# Approximate values from a learned model for real and hypothetical materials (not calculations)

crystal; space group; functional; remark; estimated energy band gap [eV]
I1 Nb1 O2; C222_1; ML-r2SCAN+rVV10; -; 0.8
CsRbCeF6; P-31c; ML-r2SCAN+U; -; 3.7
Cu8As3Se; Cmc21; ML-r²SCAN; -; 0.0
As2 Th1 Zn2; P4/nmm; ML-r²SCAN; -; 0.0
La5 Pb2 Sb2; Cmce; ML-r²SCAN; -; 0.0
Ag2 In2 La1 Sc2; C2/m; ML-r²SCAN; -; 0.0
Ca4 Fe3 Pd2 Sc2 Si5; Pm; ML-r²SCAN; -; 0.0
YSiS3; R-3; ML-r2SCAN+rVV10; -; 1.9
Hf1 K1 P1 S5; P-1; ML-r2SCAN+rVV10; -; 2.2
Zr2O(PO4)2; C2/m; ML-r²SCAN; -; 4.9
O9 Tm1 V3; P6_3/m; ML-r²SCAN; 4f levels left out; 3.3
C13F9Cu2IN4; P21/m; ML-r2SCAN+rVV10; -; 1.3
Ba4 O1 P3; Cmmm; ML-r²SCAN; -; 0.6
Bi3 Eu1 O6; P2/c; ML-r2SCAN+rVV10; -; 0.5
Bi6 Se2 Te3 Yb4; C2/m; ML-r2SCAN+rVV10; -; 0.0
Be1 Cr1 Cs1 S3; P4/mcc; ML-r²SCAN; -; 1.2